tetragonal Ca$_{3}$Sn$_{2}$O$_{7}$ (I4/mmm) by ML-r²SCAN (remark: without LO-TO splitting) => top optical phonon 757 cm⁻¹
cubic Ra$_{2}$HoHf$_{3}$SbPb$_{9}$O$_{30}$ (Fm$\bar{3}$m) by ML-r²SCAN => mean electron mass 0.29 electron masses